Estimates from a network trained on simulations for materials that may not exist (not calculations).

EuFe15Si2Zn (P31m) / ML-DFT (r2SCAN) / intrinsic resistivity at 300 K 51 uOhm cm
amorphous Si19.8W6.6B5.2Y3.1O52.2N13.1 / ML-DFT (r2SCAN) (remark: a learned potential made the glass) / εs 6.9
NNdSb2 (P4/nmm) / ML-DFT (r2SCAN) / G 23 GPa
In2La2Se5 (P3m1) / ML-r2SCAN+rVV10 / bulk modulus 31 GPa
RaSr2GaO4F (I4/mcm), F vacancy / ML-r2SCAN with HSE06 band edges (remark: further charges may be stable) / acceptor level (-1/0) above Ev 4.9 eV
amorphous Zr27.3Ti6O66.7 / ML-r2SCAN+rVV10 (remark: a learned potential made the glass) / mass density ρm 5.3 g/cc
CaB6 (Pm-3m), (221) surface / ML-DFT (r2SCAN) / specific surface energy 2.3 J m-2
In0.1875Al0.8125As/In0.5Al0.5P on GaAs(001) / ML-HSE06+SOC (remark: this method failed a lab check) / barrier height for holes going from In0.1875Al0.8125As to In0.5Al0.5P 0.4 eV
Ca7N9NbSi2 (P2_1/m) / ML-hybrid DFT (HSE06) / high-frequency dielectric constant 5.0
amorphous Nb20.8Si7.8Bi1.5O69.9 / ML-r2SCAN with HSE06's shift (remark: a learned potential made the glass; this method failed a lab check) / predicted Tauc-plot optical bandgap 4.3 eV
Cmcm KCuO2(010) on Fm-3m Mg2Ge(111) / ML-r2SCAN+rVV10 with HSE06 band edges / barrier height for holes going from KCuO2 to Mg2Ge -2.7 eV
amorphous Hf67Al17Zr10Y6 oxide / ML-DFT (r2SCAN) (remark: a learned potential made the glass) / εs 18
FrCo3N6 (C2/m) / ML-r2SCAN+U / effective mass of a hole (m*h) 2.3 mₑ
tetragonal NiSi3P4(100)/cubic LuMg(100) stack / ML-r2SCAN+rVV10 (remark: this method failed a lab check) / ideal work of separation (W_sep) 3.5 J m-2
Tb2TaTe5 (Pnma) / ML-hybrid DFT (HSE06) (remark: 4f levels left out) / predicted band gap 0.1 eV
Cu(111) on K-ended KMgF3(001) (cubic perovskite structure) / ML-r2SCAN+rVV10 (remark: this method failed a lab check) / separation work 0.3 J m-2